ML-r²SCAN with HSE06 band edges predicts that N_In in InBiN2 [#26] (remark: further charges may be stable) has an acceptor ionization energy (-1/0) of 1.16 eV. ML-r²SCAN with HSE06 band edges gives Hf2Pd on a ZnTe (110) substrate (remark: this method failed a lab check) a Schottky barrier to the conduction band of 0.87 eV. ML-r²SCAN+rVV10 predicts that R-3m RbLuSe2(10-11) on P2/c InNbO4(010) (remark: this method failed a lab check) has a W_sep of 0.60 J m-2. ML-HSE06 with spin–orbit coupling gives Si0.8125Ge0.1875/Si on Si0.5Ge0.5(001) (remark: this method failed a lab check) a conduction band offset of the second layer with respect to the first layer of -0.15 eV.